Machine-learning estimates

formula & method & γ$_{int}$ [J/m2] \\
\hline
diamond(111)–RhBi$_{2}$ interface & ML-r²SCAN & 3.97 \\
Cd$_{2}$SeTe(001)–V interface & ML-r²SCAN & 0.29 \\
ZnTe(110)–V$_{2}$C interface & ML-r²SCAN & 1.66 \\
CdZnTe$_{2}$(110)–Bi interface & ML-r²SCAN & 0.48 \\